Learned estimates of DFT results for materials that may not exist (not calculations).

compound	symmetry	functional	average electron effective mass [m0]
Pu$_{3}$CuLi$_{2}$O$_{12}$	#12	ML-DFT-r2SCAN	3.3
Fr2NaSb	P63/mmc	ML-r2SCAN+rVV10	0.140
Sr$_{11}$Sb$_{4}$Te$_{5}$	#9	ML-r2SCAN, over all directions	0.89
GaAsF8	P21/m	ML-r2SCAN+rVV10	0.82